Estimates, from a fitted model

Each compound, then its ML-estimated band gap [electron volts]
Mn0.95Fe0.05TaO4: 1.91
In32Ru6S21: 1.18
BiFO2Sr (Cmcm, no. 63): 3.45
AgBiI2Se6: 1.30
La0.93Ce0.07P3O9: 7.81
S4SeSr: 2.34
Ag2Cs3S10Sc5: 2.12
Li3P0.95N0.05: 1.89
NaInS0.89Se1.11: 2.57
B4Mg2O10Sr2: 6.63
NdSe2 (neodymium diselenide): 1.00
Y0.05La0.95TaO2N: 1.87
CaBa0.6Mg0.4ZnN2: 2.08
Cs2Se (cesium selenide): 3.26
Ca2Ag3SbSe6: 1.37
Ga3K3Se20Sn7: 1.96
AsSe11Ta2Tl3: 1.17
Al4Se7Sr (Pc, no. 7): 3.47
ZnAg4S3O12: 3.99
CsSn0.67Ge0.33Br3: 1.91
Lu4O12S9Sb6Sr6: 2.40
Ba0.2Cd0.8S4SiSr: 3.47
Co7P6S0.15O23.85 (P-1, no. 2): 3.43
GaKSSe3Sn: 2.30